amorphous lanthanum aluminum oxynitride (Al/(La+Al) = 0.42, N/(N+O) = 0.27) by ML-r2SCAN+rVV10 (remark: a learned potential made the glass) → mass density 5.27 g/cm^3